Estimated by a model fitted to DFT

Within ML-predicted HSE06, one Mg atom in place of a host Al atom paired with the C-on-Al substitution at nearest-neighbour distance in θ-Al2O3 is found to have a reaction energy gain for C_Al(+1) + Mg_Al(-1) → C_Al–Mg_Al(0) of 0.81 eV.
Within ML-HSE06, a nearest-neighbor pair of a S atom occupying a Si site and substitutional Be on the Si sublattice in 4H-SiC in P63mc is found to have a binding energy of the pair in charge state -2 of 0.54 eV.